# Predictions of a model fitted to DFT (not first-principles results)

We ran ML-r²SCAN on amorphous Ni85Cu3Si12 (at.%) (remark: a learned potential made the glass; the modulus is about 15% above a fully relaxed glass's) and found that its Young's modulus E is 126 GPa.

We ran ML-r²SCAN on the (100) surface of Hf3TiN4 (space group Pm-3m) and found that its vacuum work function is 2.19 eV.